| formula | space group | case | method | remark | result |
|---|---|---|---|---|---|
| PAs2(112) slab | No. 140 | - | ML-DFT-PBEsol | - | workfunction 4.7 eV |
| Mg2Ta2O7/GaN heterojunction | - | - | ML-r2SCAN with hybrid band edges | a learned potential made the glass; this method failed a lab check | conduction band offset (Mg2Ta2O7 relative to GaN) 1.7 eV |
| amorphous SiO2/HfO2 interface modified by an oxide layer of 50 at.% Ba and 50 at.% Sn on a cation basis | - | - | ML-DFT-r2SCAN | a learned potential made the glass; this method failed a lab check; the HfO2 is largely crystalline | Vth shift -0.80 V |
| HfS2 | No. 166 | P incorporated on the S sublattice | ML-r2SCAN+rVV10 with HSE06 band edges | further charges may be stable | donor level (+1/0) above Ev 0.5 eV |
| Sb dissolved in Cu at 750 K | - | - | ML-DFT-r2SCAN | - | grain boundary segregation free energy -0.7 eV |
| Ca3Ir/Al2O3 interface, with 4.5 O/nm² at the interface | - | - | ML-DFT-r2SCAN | a learned potential made the glass; this method failed a lab check | effective metal work function 3.2 eV |
| Sr2Pt6SiAs(0001) slab | No. 166 | - | ML-DFT-r2SCAN | - | surface energy σ 0.9 J m-2 |
| ScZrPdPt | F-43m | - | ML-DFT-r2SCAN | - | bulk modulus B0 149 GPa |